Machine-learning estimates, not calculations

Crystal & System & Functional & Result \\
\hline
3C-SiC & O on the C site beside an I_Si substitution & surrogate HSE06 & reaction energy gain for I_Si(0) + O_C(0) → I_Si–O_C(0) 2.61 eV \\
monoclinic HfO2 & nearest-neighbour configuration of Ti occupying one Hf site and substitutional W on the Hf site & surrogate HSE06 & binding energy, neutral complex from neutral partners 0.12 eV \\